Estimated by a model fitted to DFT

Within ML-HSE06, Be(Hf) diffusing via V(Hf) in the -6 charge state in HfO2 (space group Pca21) (polar orthorhombic) is found to have an energy barrier for diffusion (excluding formation) of 1.96 eV.